Estimates, from a fitted model

Columns: ML-estimated modulus of compression [GPa]; ML-estimated elastic modulus [GPa]; ML-estimated indentation hardness [GPa]; ML-estimated enthalpy of formation ΔH_f [eV/atom]
TeRh3 | 177 155 3.6 -0.17
Ni0.2Cu0.8N2 | 64 78 5.1 0.49
Bi12PrN4 | 50 50.0 1.4 0.05
Y3Ga18Ge2Pt | 80 101 4.1 -0.42
Ni2As | 165 105 3.3 -0.29
Ag2PdSeO6 | 60 44.7 3.0 -0.54
GeFI | 20.0 25.8 1.3 -1.17
MoEuKNO7 | 43.6 49.3 2.6 -2.01